Estimated by a model fitted to DFT

zinc-blende SiGe in F-43m, C_i-O_i pair, an ordered alloy
functional: ML-estimated HSE06
charge-neutral pair binding energy: 1.13 eV

monoclinic HfO2, Mn on Hf's site next to Si on Hf's site
functional: estimated HSE06
binding energy (Fermi level at the host's own trapped hole's level): 0.34 eV

diamond, complex of Mo at a C site and an extra, interstitial Cu atom
functional: surrogate HSE06
energy gain upon Mo_C(0) + Cu_i(+1) → Mo_C–Cu_i(+1): 2.19 eV

zinc-blende GaAs, substitutional F on the As site with substitutional S on the As site as its nearest neighbour
functional: ML-predicted HSE06
binding energy (positive if they attract) (F_As(+2) + S_As(+1) → F_As–S_As(+3)): -0.31 eV

diamond cubic Si, extra N atom between lattice sites next to I at a site normally held by Si
functional: ML-estimated HSE06
binding energy associated with I_Si(+2) + N_i(0) → I_Si–N_i(+2): 1.77 eV

zinc-blende InP, first-neighbour pair formed by the Ti_In substitutional defect and the P_In substitutional defect
functional: ML-predicted HSE06
remark: shallow levels aren't counted
position of the +3/+2 level above the VBM: 0.44 eV

molybdenite (MoS2) in P63/mmc, F_i interstitial paired with a Mn_i interstitial
functional: estimated HSE06
energy gain upon F_i(-1) + Mn_i(+2) → F_i–Mn_i(+1): 0.91 eV

zinc-blende SiC, interstitial Cu next to interstitial Ni
functional: surrogate HSE06
binding energy of the +1 complex: 0.42 eV

hexagonal GaN, one Cl atom in place of a host N atom in the first coordination shell of an extra Cu atom between lattice sites
functional: surrogate HSE06
energy gain upon Cl_N(0) + Cu_i(+1) → Cl_N–Cu_i(+1): 1.25 eV

corundum (Al2O3), B_Al-Fe_Al complex
functional: surrogate HSE06
complex binding energy for total charge +1: 0.59 eV

α-quartz SiO2, Ga on O's site next to Li on Si's site
functional: ML-predicted HSE06
association energy for Ga_O(+1) + Li_Si(0) → Ga_O–Li_Si(+1): 8.62 eV

HfZrO4 in Pc, nearest-neighbor pair of a N atom at an interstitial site and Re on the Zr site, an ordered alloy
functional: estimated HSE06
remark: shallow levels aren't counted
-1/-2 level, VBM-referenced: 4.65 eV

bulk 2H-WS2, arsenic substituting for sulfur paired with hafnium replacing a tungsten atom
functional: ML-predicted HSE06
fixed-charge binding energy for As_S(0) + Hf_W(0) → As_S–Hf_W(0): 0.34 eV

cuprite (Cu2O), Mg on the Cu sublattice paired with substitutional La on the Cu site at nearest-neighbour distance
functional: estimated HSE06
binding energy (positive if they attract) (between neutral defects): 0.3 eV

Si2N2O in Cmc21, C hopping via vacancies, orthorhombic, on N's site, paired with a vacancy of N, charge +2
functional: estimated HSE06
energy barrier for diffusion (excluding formation): 3.9 eV

bulk hexagonal BN, nearest-neighbour configuration of interstitial C and an interstitial Li atom
functional: surrogate HSE06
fixed-charge binding energy for C_i(+1) + Li_i(+1) → C_i–Li_i(+2): -0.59 eV

rutile SnO2, C atom at an interstitial site in the 0 charge state
functional: surrogate r2SCAN
migration barrier: 1.51 eV

cubic ZnSe, As at a Zn site next to substitutional Si on the Zn sublattice
functional: ML-estimated HSE06
binding energy (positive if they attract) (As_Zn(-1) + Si_Zn(+2) → As_Zn–Si_Zn(+1)): 1.05 eV

zinc-blende GaSb in F-43m, Sr_Ga-Ni_i complex
functional: ML-HSE06
binding energy (positive if they attract) (between neutral defects): 0.26 eV

rhombohedral LaAlO3, H(i)^-1
functional: ML-predicted r2SCAN
migration energy: 0.97 eV

beta-Ga2O3 in C2/m, vacancy of Ga next to interstitial K
functional: ML-estimated HSE06
binding energy with the Fermi level at the host's own trapped hole's level: 0.09 eV

InGaZnO4 in P2/m, P on the In site paired with Zr substituting for Ga, an ordered alloy
functional: estimated HSE06
remark: shallow levels aren't counted
position of the +3/+1 level above the VBM: 2.48 eV

rutile GeO2, Zn on the Ge sublattice in the first coordination shell of the N-on-O substitution
functional: surrogate HSE06
remark: shallow levels aren't counted
transition level above valence band (+1/-1): 1.5 eV

ZrO2, interstitial Ni atom [+1], monoclinic
functional: estimated r2SCAN
energy barrier for diffusion (excluding formation): 2.5 eV

Y2O3, As on interstitial sites in charge state +1, bixbyite
functional: ML-r2SCAN
activation energy for migration: 1.2 eV